Estimated by a model fitted to DFT

At the estimated r2SCAN+rVV10 level, Hf<sub>5</sub>Te<sub>4</sub>(110) on Ru(0001) shows a work of separation of 2.5 J/m².

At the estimated r2SCAN+rVV10 level, Nb(110)/B-terminated ZrB<sub>2</sub>(0001) (remark: this method has passed no lab check, and failed one on pairs that react) shows a work of separation of 6.99 J/m².

At the estimated r2SCAN+rVV10 level, Gd<sub>2</sub>BiO<sub>2</sub>(101) on K<sub>2</sub>O(111) (remark: this method failed a lab check: work of separation) shows a work of separation of 1.25 J/m².

At the estimated r2SCAN+rVV10 level, Pnma IrGe(011) on Pmc21 AlInN2(010) [wurtzite (10-10)] (remark: this method failed a lab check: work of separation) shows a work of separation of 2.3 J/m².